Estimates, from a fitted model

# ML-estimated Young modulus [gigapascals]; ML-estimated incompressibility [GPa]; ML-estimated energy of formation [eV per atom]; ML-estimated thermal conductivity κ [W/(m K)]; ML-estimated Debye θ [K]
PdH10O4S3 is 21.7, 16.3, -0.69, 1.89, 269
BaHfTiNbVC5 is 274, 167, -0.62, 10.9, 495
Ti2V3Ge4N is 266, 165, -0.71, 3.47, 504
Si0.85Ge0.15C is 435, 218, -0.31, 123, 1021
Ba3Al3N5 is 110, 95, -1.2, 2.85, 355
Hf0.8Ti0.2C0.967 is 442, 237, -1.1, 32.4, 590
Ni3.04Al0.88Ta0.008P0.072 (Pm-3m) is 216, 180, -0.41, 22.0, 470
Fe0.43Mn0.57 is 188, 120, -0.03, 12.4, 428
V2GaC is 279, 191, -0.49, 31.2, 592
HfMgZrTiNbN5 is 401, 234, -1.7, 14.1, 624
Al5Si3 is 98, 79, -0.03, 46.5, 462
Li2HgO2 is 61, 53, -1.5, 4.37, 260
La2C2.6379N0.2931 is 115, 89, -0.47, 2.65, 338
Bi0.06Sb1.94Te3 is 47.3, 36.5, -0.13, 1.26, 164
Fe1.81Ge2.19N0.95 is 202, 148, -0.15, 5.4, 427
Ca(LiO)2 is 158, 88, -2.6, 12.0, 720
HfTiWC3 is 480, 285, -0.76, 16.9, 610
RbSc5 is 37.0, 27.9, -0.04, 9.0, 233
Pd3Zn is 140, 166, -0.36, 56, 285
K2CdTeS4 (I-42m) is 29.1, 20.0, -0.80, 0.79, 194
Zn0.5Fe0.5CoNi (Fm-3m) is 171, 162, -0.15, 62, 395
GeO is 74, 39.6, -1.4, 6.4, 380
Pt2.1Rh1.9 (Fm-3m) is 282, 275, 0.00, 107, 351
B0.33Fe0.335Al0.3216Mn0.0134 is 269, 167, -0.34, 11.5, 648
Hf3SnN2 is 251, 194, -1.4, 12.8, 336
Ti0.96W0.04C is 468, 247, -1.0, 37.9, 894
BaNd2Sm2O7 is 152, 123, -3.6, 1.63, 377
Hf0.2175Nb0.6525B2 is 539, 265, -0.79, 75, 792
Ta0.8Mn2.2 is 239, 167, -0.14, 8.8, 378
Tb3SnC is 153, 86, -0.75, 14.9, 314
SbTiPd is 108, 113, -0.64, 3.09, 255
Mn2SnC (P63/mmc) is 141, 117, -0.09, 12.6, 349